These calculated values have been blurred a little, so none is exact.

We consider migration of the hydrogen interstitial in Al2O3 (C2/m, monoclinic, θ-phase, -1 charge state), for which the approximate r²SCAN (0 0 1) in-plane migration barrier (upper bound) is about 1.64 eV.
Here the upper-bound estimate of the three-dimensional migration energy barrier for migration of the carbon interstitial in YOF (R-3m, rhombohedral, rhombohedral, -2 charge state) (remark: At the highest saddle the closed shell isn't the lowest electronic state) is given by approximate r²SCAN as 3.08 eV.
The approximate r²SCAN number for the upper-bound estimate of the three-dimensional migration energy barrier of vacancy-mediated gallium diffusion on the beryllium sublattice in BeO (P63mc, hexagonal, wurtzite, -1 charge state) is about 2.59 eV.
The approximate r²SCAN functional places the upper-bound estimate of the three-dimensional migration energy barrier for migration of the lanthanum interstitial in GaN (P63mc, hexagonal, wurtzite, +3 charge state) (remark: In r2SCAN a form with the displaced host atom further from the guest, or the host further rearranged, lies up to 0.8 eV below the lowest compact form) at 1.2 eV.
For Ag migration by the interstitial mechanism in HfZrO4 (Pc, ordered ferroelectric, charge +1), the approximate r²SCAN upper-bound estimate of the three-dimensional migration energy barrier is about 2.1 eV.
Question: For migration of the iron interstitial in HfZrO4 (Pc, monoclinic, ordered ferroelectric, +3 charge state, unpaired electrons: 1) (remark: If the spin changes on the way, to 3 unpaired electrons, the barrier in r2SCAN in the smaller cell could be as low as 2.37 eV; If the spin changes on the way, to 5 unpaired electrons, the barrier in r2SCAN could be as low as 2.23 eV; If the spin changes on the way, to 5 unpaired electrons, the barrier in HSE06 could be as low as 2.06 eV), what is the (0 1 0) in-plane migration barrier (upper bound) in approximate r²SCAN? Answer: about 3.43 eV.
Turning to vacancy-mediated fluorine diffusion on the oxygen sublattice in HfO2 (P21/c, monoclinic, monoclinic, +3 charge state) (remark: The guest and the vacancy have formal charges of one sign, so they may repel, and be kept together only by the definition), the approximate r²SCAN upper-bound estimate of the three-dimensional migration energy barrier amounts to 2.0 eV.
Our approximate r²SCAN estimate of the upper-bound estimate of the three-dimensional migration energy barrier for vacancy-mediated sulfur diffusion on the nitrogen sublattice in AlN (P63mc, hexagonal, wurtzite, +2 charge state) (remark: The guest and the vacancy have formal charges of one sign, so they may repel, and be kept together only by the definition) is about 4.61 eV.
Approximate r²SCAN puts the upper-bound estimate of the three-dimensional migration energy barrier for Cu migration by the interstitial mechanism in ZrSiO4 (I41/amd, zircon-type, charge +2, unpaired electrons: 1) at 2.14 eV.
Our approximate r²SCAN estimate of the upper-bound estimate of the three-dimensional migration energy barrier for migration of the aluminum interstitial in GeO2 (P3121, trigonal, α-quartz, +3 charge state) is about 1.11 eV.
Turning to vacancy-mediated scandium diffusion on the aluminum sublattice in Al2O3 (C2/m, monoclinic, θ-phase, -3 charge state), the approximate r²SCAN upper-bound estimate of the three-dimensional migration energy barrier amounts to about 2.9 eV.
For O migration by the vacancy mechanism in AlN (P63mc, wurtzite, on N's site, paired with a vacancy of N, charge +2) (remark: The guest and the vacancy have formal charges of one sign, so they may repel, and be kept together only by the definition), approximate r²SCAN gives the upper-bound estimate of the three-dimensional migration energy barrier as about 4.61 eV.
In the approximate r²SCAN description of vacancy-mediated sulfur diffusion on the oxygen sublattice in SnO2 (P42/mnm, tetragonal, rutile, +2 charge state), the upper-bound estimate of the three-dimensional migration energy barrier is 2.1 eV.
We consider migration of the indium interstitial in GaN (P63mc, hexagonal, wurtzite, +1 charge state) (remark: In r2SCAN a form with the displaced host atom further from the guest, or the host further rearranged, lies up to 0.2 eV below the lowest compact form), for which the approximate r²SCAN upper-bound estimate of the three-dimensional migration energy barrier is 2.49 eV.
We report the approximate r²SCAN upper-bound estimate of the three-dimensional migration energy barrier for vacancy-mediated zinc diffusion on the lanthanum sublattice in La2O3 (P-3m1, trigonal, hexagonal, -4 charge state) (remark: The guest and the vacancy have formal charges of one sign, so they may repel, and be kept together only by the definition) as 1.74 eV.
Going by approximate r²SCAN, the upper-bound estimate of the three-dimensional migration energy barrier for migration of the indium interstitial in GaN (P63mc, hexagonal, wurtzite, +3 charge state) (remark: In r2SCAN a form with the displaced host atom further from the guest, or the host further rearranged, lies up to 0.3 eV below the lowest compact form) should be about 1.50 eV.
